Formula  Theory  Electron barrier [eV]
TiN(001) on LiAlO2(100) (γ-LiAlO2 structure)  ML-r²SCAN+rVV10 with HSE06 band edges  1.4
Ce(111) on LiTaO3(11−20) (lithium niobate structure)  ML-r²SCAN+rVV10 with HSE06 band edges  0.8
Ir(111) on a ZnWO4(010) substrate  ML-r²SCAN+rVV10 with HSE06 band edges  0.9
Pb(001) on KBr(110) (rock salt structure)  ML-r²SCAN+rVV10 with HSE06 band edges  2.4